Rb2AlP3O10 (P21/c) by ML-r²SCAN → m<sub>h</sub>* 16 mₑ
K4 La3 S8 Sb1 (R-3m) by ML-r2SCAN+rVV10 → m<sub>h</sub>* 1.7 mₑ
Cl6 Co1 Fr2 Hg1 (Fm-3m) by ML-r2SCAN+U+rVV10 → m<sub>h</sub>* 1.0 mₑ
Fe1 O5 Rh1 Sr2 (Cmc2<sub>1</sub>) by ML-r2SCAN+U → m<sub>h</sub>* 6 mₑ
C<sub>12</sub>H<sub>20</sub>Si<sub>2</sub> (C222<sub>1</sub>) by ML-r2SCAN+rVV10 → m<sub>h</sub>* 6 mₑ
C3 O6 Yb2 (R-3c) by ML-r²SCAN → m<sub>h</sub>* 15 mₑ
Ba1 Ge1 Li2 S7 Sc3 Se3 (Cm) by ML-r2SCAN+rVV10 → m<sub>h</sub>* 1.5 mₑ
K2 Li2 S4 U1 (C2/m) by ML-r²SCAN → m<sub>h</sub>* 6 mₑ
K3NbSe4 (P-43m) by ML-r2SCAN+rVV10 → m<sub>h</sub>* 2.3 mₑ
Bi1 Cs1 La1 O4 Rb1 (P1) by ML-r²SCAN → m<sub>h</sub>* 4 mₑ
C<sub>12</sub>H<sub>16</sub>Cl<sub>2</sub>MnV<sub>2</sub>O<sub>3</sub> (P-1) by ML-r2SCAN+rVV10 → m<sub>h</sub>* 32 mₑ
Au1 Ba16 Cu15 O24 (Cm) by ML-r²SCAN → m<sub>h</sub>* 15 mₑ
F46 Lu1 Na1 Tl7 V7 (P4<sub>2</sub>/mcm) by ML-r²SCAN → m<sub>h</sub>* 6 mₑ
K3NaTe2 (Ibam) by ML-r2SCAN+rVV10, without spin-orbit coupling, averaged at 300 K, over all directions → avg. m<sub>h</sub>* 4 mₑ
Ag3 Al12 F5 O17 Os1 (Cmcm) by ML-r²SCAN → m<sub>h</sub>* 6 mₑ
C5H10N2Se5 (P-1) by ML-r2SCAN+rVV10 → m<sub>h</sub>* 3.1 mₑ